Estimated by a model fitted to DFT

Compound & Space group & Case & Theory & Remark & Result \\
\hline
aluminum nitride & - & Te-on-N substitution next to a Sn-on-Al substitution (Te_N–Sn_Al) & ML-DFT-HSE06 & shallow levels aren't counted & Ec − ε(0/−) 0.27 eV \\
hexagonal lanthanum(III) oxide & - & Cu interstitial defect next to a Mn-on-La substitution (Cuᵢ–Mn_La) & ML-DFT-HSE06 & shallow levels aren't counted & Ec − ε(−/2−) 0.57 eV \\
cubic diamond (carbon) & - & native C interstitial next to substitutional Pd (Cᵢ–Pd_C) & ML-DFT-HSE06 & shallow levels aren't counted & Ec − ε(2+/+) 4.8 eV \\
4H-silicon carbide & P6₃mc, No. 186 & Sc-on-C substitution next to a Cl-on-C substitution (Sc_C–Cl_C) & surrogate DFT-HSE06 & shallow levels aren't counted & Ec − ε(0/−) 0.27 eV \\